All results below come from a machine-learned surrogate that estimates what the named method would give; none is a calculation or measurement. Some random noise has been added.

Density functional theory with estimated r2SCAN+rVV10 puts the work of separation for an overlayer of Rh(001) on LaPO4(010) (monazite structure) with 10.4 atoms of S per square nanometre at the buried interface (remark: this method failed a lab check: a work of adhesion's change between two substrates) at about 0.5 J/m².
If estimated r2SCAN+rVV10 is used for the Ru(0001)/PbO(001) (litharge structure) stack with C at 0.67 monolayer coverage between the layers (remark: this method failed a lab check: a work of adhesion's change between two substrates), the resulting relaxed adhesion energy (work per area to split the interface, minimized over which surface keeps the impurity) is about 0.3 J/m².
Estimated segregation energy per dopant atom for a single Sc interstitial at the buried interface of Ni3Ge-covered Si(110) (remark: an idealized interface) (estimated r2SCAN): -2.8 eV.
Based on estimated HSE06, the defect-pair binding energy for Cu substituting for Si immediately neighbouring Pd on the Si sublattice in SiGe, ordered as zinc blende (the real alloy is random) (remark: all defects neutral) is estimated at 0.4 eV.
Based on estimated HSE06, the attachment energy (one extra neutral interstitial joining a neutral cluster, positive if bound) for the defect in Ge (Fd-3m) made by adding an interstitial Na atom to a complex of one vacancy and one C on adjoining lattice sites is estimated at 2.8 eV.
Applied to In at a site normally held by Si at the interface of Si(110) with an overlayer of V3Pd (remark: an idealized interface), estimated r2SCAN gives the dopant segregation energy (positive if the dopant prefers the semiconductor interior to every interface site) as -1.7 eV.
Note that the estimated HSE06 pair binding energy (energy of the isolated neutral defects minus that of the neutral pair) for Al at a site normally held by Si and one Fe atom in place of a host Si atom on neighbouring sites in SiGe, ordered as zinc blende (the real alloy is random) is 0.17 eV.
Method: estimated HSE06; property: complex binding energy (sum of the two neutral formation energies minus that of the neutral pair); structure: Mn at an interstitial site as a nearest neighbour of substitutional P on the As site in zinc-blende BAs; value: 1.00 eV.
Estimated HSE06 | the complex formed when an interstitial Al atom joins a cluster of two Mg substituted next to a vacancy in germanium | trap binding energy (last interstitial only, all species neutral, positive if trapped) | 2.8 eV
Within estimated r2SCAN, the relaxed work of separation (cost per unit area of detaching the film, with the impurity on the more favourable face) for an interface holding 2.4 O atoms per square nanometre between TiN(001) and sinoite-type Si2N2O(110) (remark: not checked against measurements) comes to 1.2 J/m².
The estimated HSE06 functional places the pair stabilization energy (energy saved by combining two neutral defects into a neutral complex) for Ru at an interstitial site next to interstitial Pd in hafnon, HfSiO4 at 1.10 eV.
For a system consisting of an interface between BaSi6 and Si(001) containing interstitial Mn (remark: an idealized interface), the estimated r2SCAN segregation energy is about -0.55 eV.
For reference, the estimated HSE06 neutral-interstitial binding energy for the defect in silicon made by adding an extra H atom between lattice sites to the vacancy-dopant cluster Sb3V is about 2.3 eV.
